# Estimates from a network trained on simulations for possibly hypothetical materials (not first-principles results)

Within ML-r2SCAN+rVV10, amorphous lutetium-selenium-sulfur (10 at.% Lu, 14 at.% Se and 76 at.% S) (remark: a learned potential made the glass) is found to have a density of 3.0 g/cm^3.
Within ML-r2SCAN+rVV10, amorphous Hf-doped P₂O₅ (9 cation % Hf) (remark: a learned potential made the glass) is found to have a density of 2.9 g/cm^3.